Values estimated by a neural network for known or invented materials.

Calculations on the Re$_3$Si/a-Al$_2$O$_3$ interface with ML-DFT-r2SCAN (remark: a learned potential made the glass) yield an unrelaxed work of separation of 1.4 J m⁻².

Calculations on the Zr$_3$Pt/a-HfO$_2$ interface with ML-DFT-r2SCAN (remark: a learned potential made the glass) yield an unrelaxed work of separation of 3.5 J m⁻².

Calculations on the Sc$_3$Ir/a-ZrO$_2$ interface, with 2 O/nm² at the interface with ML-DFT-r2SCAN (remark: a learned potential made the glass) yield an unrelaxed work of separation of 4.4 J m⁻².

With ML-DFT-r2SCAN, we obtain for Cd3Bi on amorphous HfO2 (remark: a learned potential made the glass) an unrelaxed work of separation of 0.5 J m⁻².

With ML-DFT-r2SCAN, we obtain for the largely disordered Pt$_3$Ca/a-ZrO$_2$ interface, with 7 O/nm² at the interface (remark: a learned potential made the glass) an unrelaxed work of separation of 3.2 J m⁻².

With ML-DFT-r2SCAN, we obtain for the crystalline TiZrN$_2$/a-Al$_2$O$_3$ interface (remark: a learned potential made the glass) an unrelaxed work of separation of 1.6 J m⁻².

Calculations on the Tc$_3$Ru/a-HfO$_2$ interface, with 4.5 O/nm² at the interface with ML-DFT-r2SCAN (remark: a learned potential made the glass) yield an unrelaxed work of separation of 2.6 J m⁻².

With ML-DFT-r2SCAN, we obtain for the largely disordered LaMo/a-Al$_2$O$_3$ interface, with 2 O/nm² at the interface (remark: a learned potential made the glass) an unrelaxed work of separation of 3.4 J m⁻².

With ML-DFT-r2SCAN, we obtain for the Pd$_3$La/a-ZrO$_2$ interface (remark: a learned potential made the glass) an unrelaxed work of separation of 2.4 J m⁻².

Calculations on the crystalline Ta$_3$Hf/a-Al$_2$O$_3$ interface with ML-DFT-r2SCAN (remark: a learned potential made the glass) yield an unrelaxed work of separation of 3.5 J m⁻².

Calculations on Ba3Zr on amorphous Al2O3 with 2 O/nm² between them with ML-DFT-r2SCAN (remark: a learned potential made the glass) yield an unrelaxed work of separation of 2.6 J m⁻².

With ML-DFT-r2SCAN, we obtain for the Zn$_3$Re/a-SiO$_2$ interface (remark: a learned potential made the glass) an unrelaxed work of separation of 0.3 J m⁻².

Calculations on the AgPt/a-ZrO$_2$ interface with ML-DFT-r2SCAN (remark: a learned potential made the glass) yield an unrelaxed work of separation of 0.9 J m⁻².

With ML-DFT-r2SCAN, we obtain for the crystalline W$_3$HfN$_4$/a-Al$_2$O$_3$ interface, with 7 O/nm² at the interface (remark: a learned potential made the glass) an unrelaxed work of separation of 3.4 J m⁻².

Calculations on the Mo$_3$V/a-SiO$_2$ interface with ML-DFT-r2SCAN (remark: a learned potential made the glass) yield an unrelaxed work of separation of 1.9 J m⁻².

With ML-DFT-r2SCAN, we obtain for the LaAu/a-HfO$_2$ interface (remark: a learned potential made the glass) an unrelaxed work of separation of 2.8 J m⁻².